Estimates from a network trained on simulations for real and hypothetical materials (not first-principles results)

Within ML-r2SCAN+U shifted to the HSE06 gap, Tb2CoSnO6 [C2/m] is found to have a birefringence at 589 nm of 0.053. AgAsNb₄O₁₃ [Cmcm] was studied in ML-r2SCAN shifted to the HSE06 gap, where its birefringence at 589 nm equals 0.099.